A fitted model's guesses for materials that may not exist (not calculations).

Ba4Y3Nb2V3O18 (Cm); ML-r2SCAN shifted to the HSE06 gap; refractive index at long wavelengths 2.20
Y2SiO5 (P21/c); ML-r2SCAN shifted to the HSE06 gap; refractive index at long wavelengths 1.83
Cu8W3MoTc4O24 (R-3); ML-r2SCAN+U shifted to the HSE06 gap; refractive index at long wavelengths 3.27
BaH36C18N4Cl4O3 (I4/mmm); ML-r2SCAN+rVV10 shifted to the HSE06 gap; refractive index at long wavelengths 1.62
Li3GaGe3B2Se12 (I-4); ML-r2SCAN+rVV10 shifted to the HSE06 gap; refractive index at long wavelengths 2.51
B2TeS2 (I41md); ML-r2SCAN shifted to the HSE06 gap; refractive index at long wavelengths 2.68
Ti2H2Cs2N10 (P212121); ML-r2SCAN+rVV10 shifted to the HSE06 gap; refractive index at long wavelengths 2.00
Fr2Rb3TlCl6 (C2/m); ML-r2SCAN+rVV10 shifted to the HSE06 gap; refractive index at long wavelengths 1.65